Machine-learning estimates, not calculations

## tetragonal TaP(101) with a monoclinic TaSe3(001) overlayer
estimated r2SCAN+rVV10 results
work of separation per unit area: 1.16 J/m^2

## I41/amd YSi2(001) on Fd-3m HfMo2(111)
estimated r2SCAN+rVV10 results
work of separation per unit area: 4.51 J/m^2

## cubic Li2Te(110) with a cubic KHgF3(110) overlayer
estimated r2SCAN+rVV10 results
work of separation per unit area: 1.6 J/m^2

## Fm-3m Cu(111) on Fm-3m ScB12(100)
estimated r2SCAN+rVV10 results
work of separation per unit area: 2.93 J/m^2

## monoclinic Pt6Si5(001) with a cubic CoSi(110) overlayer
estimated r2SCAN+rVV10 results
work of separation per unit area: 3.12 J/m^2

## cubic HoTe(100) with a trigonal TiSe2(0001) overlayer
estimated r2SCAN+rVV10 results
work of separation per unit area: 0.98 J/m^2

## tetragonal PrOI(001) with a cubic CsPbCl3(100) overlayer
estimated r2SCAN+rVV10 results
work of separation per unit area: 0.23 J/m^2

## δ-Ni2Si(101) with a fcc Al(100) overlayer
estimated r2SCAN+rVV10 results
work of separation per unit area: 3.28 J/m^2